Estimates from a network trained on simulations

Formula  Space group  Method  Highest polar longitudinal frequency [cm-1]
monoclinic Pd(PO₃)₂  #14  ML-r2SCAN+rVV10 and r2SCAN  1269
cubic Sc₇IrVO₈ (scandium iridium vanadium oxide)  #216  ML-r2SCAN+U and HSE06  623
orthorhombic AlGaP₂S₈  #16  ML-r2SCAN and r2SCAN+rVV10  608
orthorhombic Gd₃ScO₆ (gadolinium scandium oxide)  #36  ML-r2SCAN and HSE06  679
rhombohedral AsO (arsenic monoxide)  #166  ML-r2SCAN+rVV10 and r2SCAN  736
monoclinic RbPrGeSe₄  #4  ML-r2SCAN+rVV10 and r2SCAN  314
Sr2Li2Sc2Se3S3  P21/m  ML-r2SCAN meta-GGA  436
rhombohedral KSm₃Cr₂O₈(OH)₆  #166  ML-r2SCAN meta-GGA  3768
monoclinic Na₅Li₂Zr₂VS₁₀  #11  ML-r2SCAN+rVV10 and r2SCAN  422
orthorhombic BaCaMgAsP  #36  ML-r2SCAN and r2SCAN+rVV10  352
orthorhombic GaO(OH) (gallium oxyhydroxide)  #62  ML-r2SCAN meta-GGA  3212
triclinic K₂Rb₃U₅V₆N₉O₅₅  #2  ML-r2SCAN meta-GGA  1454
Y4Ti2BeCuO12  R-3  ML-r2SCAN+U and HSE06  866
tetragonal CsPr₂PoF₅  #140  ML-r2SCAN meta-GGA  416
tetragonal BeZnSn₂As₄ (beryllium zinc tin arsenide)  #82  ML-r2SCAN meta-GGA  489
triclinic Li₃Ta₄Au₉Se₈S₈  #2  ML-r2SCAN meta-GGA  418
cubic Sm₃Al₅O₁₂ (samarium aluminum oxide)  #230  ML-r2SCAN meta-GGA  826
monoclinic Ag₂Nd₂SeTe₃  #4  ML-r2SCAN meta-GGA  184
triclinic La₄Ga₃CoO₁₂ (lanthanum gallium cobalt oxide)  #1  ML-r2SCAN+U  710
cubic FrCsCl₂F₈  #199  ML-r2SCAN meta-GGA  636
BaGa2FeSe4S7  P4/mmm  ML-r2SCAN+rVV10 and PBEsol+U  394
AgScHfSe4  Imma  ML-r2SCAN meta-GGA  274
orthorhombic B₃O₃N  #26  ML-r2SCAN meta-GGA  1472
LiCr(SO4)F  P-1  ML-r2SCAN+U and HSE06  1263
K2GeO3  P-1  ML-r2SCAN and r2SCAN+rVV10  857
cubic Sr₂AuAs (strontium gold arsenide)  #225  ML-r2SCAN+rVV10 and r2SCAN  159
Ca4Tm2CdSeS7  Cc  ML-r2SCAN+rVV10 and r2SCAN  342
SnGe2S3  Pmn21  ML-r2SCAN and r2SCAN+rVV10  334
trigonal HfO(C₂O₄)  #149  ML-PBEsol+U  1722
monoclinic Cu₂Ga₂TeSe₃  #5  ML-r2SCAN meta-GGA  252
Mn3(AsSe4)2  P21/c  ML-r2SCAN+U and HSE06  276
trigonal SrBeO₂ (strontium beryllium oxide)  #152  ML-r2SCAN meta-GGA  937